Learned estimates of DFT results (not calculations)

Ba1 Ca1 Sb4 Sn2(1 1 0) surface (P4/mcc); ML-r²SCAN; surface energy σ: 0.40 J/m^2
Cd3 Sn1 Y3(1 1 0) surface (Fd-3m); ML-r²SCAN; surface energy σ: 1.07 J/m^2
Cu2 Zn1 Zr4(11-20) surface (R-3m); ML-r²SCAN; surface energy σ: 1.70 J/m^2
Ra2SrIn2O6 (C2/c), (110) surface; ML-r²SCAN; surface energy σ: 0.81 J/m^2
Ge3 Mg17 Zn2(3 0 2) surface (Amm2); ML-r²SCAN; surface energy σ: 0.69 J/m^2
BaTiO3 (R-3), (20-25) surface; ML-r²SCAN; surface energy σ: 0.59 J/m^2
In1 Sb7 Sn13 Te7(0 1 2) surface (P1); ML-r²SCAN; surface energy σ: 0.30 J/m^2
Pt5 W4(3 3 2) surface (I4/mmm); ML-r²SCAN; surface energy σ: 2.67 J/m^2
Ca4 Fe3 Mn1(2 1 0) surface (P-4m2); ML-r²SCAN; surface energy σ: 0.67 J/m^2
B12 Fe1 Hf6 Ni5 Ru15(0 1 0) surface (Pbam); ML-r²SCAN; surface energy σ: 2.86 J/m^2
Ba2SmMgN3 (Pc), (102) surface; ML-r²SCAN; surface energy σ: 0.67 J/m^2
Ba2PrOsO6 (C2/m), (001) surface; ML-r²SCAN; surface energy σ: 1.23 J/m^2